# Neural-network predictions for real and hypothetical materials (not simulated directly)

trigonal CdCuSiPt<sub>9</sub> [P3] | ML-r2SCAN meta-GGA | T<sub>lum</sub> (film thickness 10 nm) 16.5 %
orthorhombic sodium zinc arsenate [Cmcm] | ML-r2SCAN meta-GGA | total magnetic moment per atom 0.000 μB per atom
monoclinic Sc<sub>2</sub>GeTe<sub>4</sub> [C2/m], bromine substitutional on tellurium, in the growth that favours it most | ML-r2SCAN+rVV10 with HSE06 band edges (remark: further charges may be stable) | defect formation energy at the valence band maximum (q = 0) 0.95 eV
tetragonal CuSbPdS<sub>2</sub> [I-42m] | ML-r2SCAN+rVV10 | interband ε<sub>2</sub> averaged over 800–2500 nm 24.4